Machine-learning estimates, not calculations

ML-estimated HSE06 gives a nearest-neighbor pair of a vacancy on the O site and Na in place of one Sc atom in bixbyite Sc2O3 (remark: shallow levels aren't counted) a (-1/-2) level measured from the valence band maximum of 5.06 eV.
ML-HSE06 gives a complex of one B atom in place of a host C atom and the Cl-on-Si substitution at nearest-neighbour separation in 3C-SiC a pair binding energy at total charge +2 of 3.03 eV.
estimated HSE06 predicts that I on O's site next to interstitial H in cuprite Cu2O has a binding energy, neutral complex from neutral partners of 0.89 eV.
ML-estimated HSE06 gives Cd replacing a Hf atom next to a La atom occupying a Hf site in HfO2 (space group Pca21) (remark: shallow levels aren't counted) a -1/-3 level relative to the VBM of 1.56 eV.
ML-HSE06 gives the Li_Si-Te_N complex in β-Si3N4 an energy released by the reaction Li_Si(0) + Te_N(+1) → Li_Si–Te_N(+1) of 4.49 eV.
ML-estimated HSE06 gives substitutional S on the N site in the first coordination shell of one Zr atom in place of a host Ga atom in wurtzite GaN a stabilization energy of the pair in S_N(+1) + Zr_Ga(+1) → S_N–Zr_Ga(+2) of -0.73 eV.
ML-predicted HSE06 predicts that Ta interstitial, q = 0 in Al2O3 (space group C2/m) (θ-phase) has a kinetic barrier to long-range diffusion of 0.84 eV.
surrogate HSE06 gives Ag on the Si sublattice adjacent to one P atom in place of a host O atom in α-quartz SiO2 (space group P3221) a binding energy (positive if they attract) (Ag_Si(-2) + P_O(-1) → Ag_Si–P_O(-3)) of 1.5 eV.